| compound | symmetry | functional | result |
|---|---|---|---|
| AuPtZn intermetallic | No. 65 | ML-r2SCAN | plasma frequency 6.76 eV |
| Ni2CuC2 | R-3m | ML-r2SCAN, from the Fermi surface | mean plasma frequency 4.68 eV |
| Dy₂Mn₃Cu₉P₇ (dysprosium manganese copper phosphide) | No. 174 | ML-r2SCAN | plasma frequency 0.99 eV |
| HfMnRh4Pd2 | P4/mmm | ML-r2SCAN | plasma frequency 3.88 eV |
| Na3Nb2Se6 | P-31m | ML-r2SCAN+rVV10, from the Fermi surface | mean plasma frequency 1.71 eV |
| Pt₈Ga₂Bi intermetallic | No. 12 | ML-r2SCAN | plasma frequency 3.57 eV |
| HfFePtAl intermetallic | No. 216 | ML-r2SCAN | plasma frequency 3.33 eV |
| Sn₂Ag₃Ga₅ intermetallic | No. 36 | ML-r2SCAN | plasma frequency 4.62 eV |
| Y₈Ni₂Ag intermetallic | No. 12 | ML-r2SCAN | plasma frequency 1.83 eV |
| NbMoSn₄ intermetallic | No. 140 | ML-r2SCAN | plasma frequency 3.14 eV |
| Ba₄GaAs₄PPt₈ | No. 163 | ML-r2SCAN | plasma frequency 3.17 eV |
| Ca₃Cu₂Ir₇ intermetallic | No. 166 | ML-r2SCAN | plasma frequency 3.11 eV |